Machine-learning estimates, not calculations

## α-alumina (R-3c, no. 167), defect pair of a Ti atom occupying an Al lattice site and an interstitial F atom
ML-predicted HSE06 results
remark: shallow levels aren't counted
transition level below conduction band (0/-1): 3.41 eV

## monoclinic gallium oxide, defect pair of a Be atom occupying a Ga lattice site and a C atom occupying a Ga lattice site
estimated HSE06 results
remark: shallow levels aren't counted
transition level below conduction band (+2/+1): 3.6 eV

## zinc-blende Si0.5Ge0.5, defect pair of a Se atom occupying a Si lattice site and a vacancy on the Si sublattice, an ordered alloy
ML-estimated HSE06 results
remark: shallow levels aren't counted
transition level below conduction band (-1/-2): 0.17 eV

## monoclinic HfO2 (P21/c), Al on Hf's site next to interstitial Cr
ML-predicted HSE06 results
remark: shallow levels aren't counted
transition level below conduction band (+1/0): 2.48 eV

## ZB gallium arsenide, defect pair of a Li atom occupying a Ga lattice site and an interstitial O atom
ML-estimated HSE06 results
remark: shallow levels aren't counted
transition level below conduction band (-1/-2): 0.82 eV

## C (Fd-3m), Ga on C's site next to Pd on C's site
ML-predicted HSE06 results
remark: shallow levels aren't counted
transition level below conduction band (-1/-2): 0.79 eV

## alpha-quartz silica, defect pair of an interstitial K atom and a Si interstitial
ML-predicted HSE06 results
remark: shallow levels aren't counted
transition level below conduction band (0/-1): 0.76 eV

## zinc-blende AlAs (F-43m), Cd on Al's site next to P on Al's site
ML-predicted HSE06 results
remark: shallow levels aren't counted
transition level below conduction band (0/-1): 0.53 eV

## beta-Si3N4 (P63/m), Sn on Si's site next to interstitial vanadium (V, which isn't a vacancy)
estimated HSE06 results
remark: shallow levels aren't counted
transition level below conduction band (-2/-3): 0.14 eV

## hexagonal lanthanum oxide (P-3m1, no. 164), defect pair of a C atom occupying a La lattice site and a Mg atom occupying a La lattice site
ML-estimated HSE06 results
remark: shallow levels aren't counted
transition level below conduction band (+2/+1): 4.38 eV

## ordered Hf0.5Zr0.5O2 (Pc, no. 7), defect pair of a P atom occupying an O lattice site and an interstitial H atom, an ordered alloy
ML-estimated HSE06 results
remark: shallow levels aren't counted
transition level below conduction band (+8/+6): 4.44 eV

## wurtzite AlN (P63mc), As on N's site next to Ta on Al's site
ML-estimated HSE06 results
remark: shallow levels aren't counted
transition level below conduction band (0/-1): 0.28 eV